Task: estimate the ML-r²SCAN on a learned potential's paths result for vacancy-mediated Al self-diffusion in Al20Li4O31 [#11] (ion charge: 1, path: the easiest).
Answer: barrier height for migration 1.86 eV

Task: estimate the ML-DFT (r2SCAN) result for amorphous HfO2 covered by CoIn (remark: a learned potential made the glass; this method failed a lab check).
Answer: effective work function of the metal on the dielectric 4.01 eV

Task: estimate the ML-HSE06+D3 result for Mg2Zn2As2Se [R-3m].
Answer: formation energy -0.73 eV per atom

Task: estimate the ML-r²SCAN+rVV10 with HSE06 band edges result for SiC (110) [F-43m] grown on BaZrO3 (110).
Answer: valence-band offset (SiC minus BaZrO3) 2.36 eV